# A fitted model's guesses for real and hypothetical materials (not first-principles results)

Q: What does ML-r2SCAN give for RbAlP2O7 (P-1)?
A: The hole mass is 6.9 m₀.